# Values estimated by a neural network for materials that may not exist

Al0.3125Ga0.6875As/Al0.9375Ga0.0625P on Al0.3125Ga0.6875As(001) was studied in ML-HSE06 with spin–orbit coupling (remark: this method failed a lab check), where its electron barrier from the first layer into the second equals -0.5 eV.

Within ML-r2SCAN+rVV10, a monoclinic Ag2HfI6(100) slab (P2_1/c) is found to have an ionization potential of 6.2 eV.

Sr5Cd4Sb12O39 (C2) was studied in ML-r²SCAN, where its static dielectric constant equals 12.

monoclinic BaCaCoF6 (C2/c) was studied in ML-r2SCAN+U and HSE06, where its electronic permittivity equals 2.1.

Within ML-HSE, rhombohedral YBrF2 (R-3m) is found to have a formation energy of -3.6 eV/atom.

Within ML-optB86b-vdW, tetragonal V3Nb2 (I4/mmm) is found to have a predicted band gap of 0.0 eV.

Within ML-r2SCAN+rVV10, lead (111)/1L MoSSe (Se side down) is found to have a unrelaxed work of separation of 0.4 J/m².

Within ML-r²SCAN, the (110) surface of AlP (F-43m) is found to have an adsorption energy of NH3 by r2SCAN of -1.3 eV.

Within ML-r2SCAN with HSE06 band edges, a NbNi3 contact to O-terminated diamond (111) (remark: this method failed a lab check) is found to have an electron barrier of 3.6 eV.

tetragonal Sr2OTe (P4/nmm) was studied in ML-HSEsol, where its electronic permittivity equals 4.7.

Within ML-r²SCAN, the (100) surface of Ti5WO13 (P2/m) is found to have a surface energy of 0.6 J/m2.

Within ML-HSE06 with spin–orbit coupling, the GaAsSb (12.5% Sb)/AlGaAs (43.75% Al) interface, coherently strained to (001)-oriented GaAs (remark: this method failed a lab check) is found to have an electron barrier from the first layer into the second of 0.4 eV.